Estimates, from a fitted model

# ML-estimated elastic constant C44 [GPa]; ML-estimated modulus of compression [gigapascals]
Tl₀.₀₈Pt₂.₆₁₆Au₀.₄₄₈Sn₀.₈₅₆ 66 204
Mo₃P₅.₇Al₁.₃ 90 149
ordered Rb₀.₅Cs₀.₅Cl 5.6 17.1
GeO 43 39.6
Li₃MnAl₁₀Ni₂ 63 89
Cu₂.₅₀₆₈Pt₀.₄₄₂₄Al₀.₉₀₈₈Sc₀.₁₄₂ 69 146
V₀.₈₇Cr₀.₁₃ 36 165
ZrMg2Si2 65 86
elemental fluorine 1.7 4.01
MnCo₄P₁₂ 120 164
NdTiRh 23 95
Ni₃PdAuF₁₁ 33 77
Zr₀.₈Ti₀.₂ 34 89
Zr₂Ho₂O₇ 90 169
Y₂Cr₀.₂Ga₀.₈SbO₇ 90 190
NiGeF6 [R-3] 52 33.2